| crystal | space group | system | method | result |
|---|---|---|---|---|
| NbN(101̄0) (P6̄m2) on a MgO(100) (Fm3̄m) substrate | - | - | ML-r2SCAN+rVV10 | shortest interatomic distance across the interface 2.33 angstrom |
| Fe₃Rh₂Ca₄ | #12 | - | ML-r2SCAN | imaginary part of the interband dielectric function at 0.5 eV 50 |
| AlBa₇Ge₇N₁₅ | #122 | - | ML-r2SCAN | C66 43.8 GPa |
| Ge₂SiS₆ | #122 | at 300 K | ML-r2SCAN+rVV10 | lattice thermal conductivity κL 4.4 W/(m·K) |
| PbS(100) (Fm3̄m) on a ZrO₂(100) (P4₂/nmc) substrate | - | - | ML-r2SCAN+rVV10 | potential step due to the interface dipole 0.26 eV |
| V₂CrLaO₈ | #164 | - | ML-r2SCAN+U | bandwidth of the spin-wave dispersion 3.0 meV |
| TaRu4B4 | Cm | - | ML-r2SCAN | site magnetic moment (max.) 0.307 μ_B |
| BaC₂O₂N₂ (112̄0) surface | #161 | - | ML-r2SCAN | energy of occupied surface states above the valence band maximum 0.313 eV |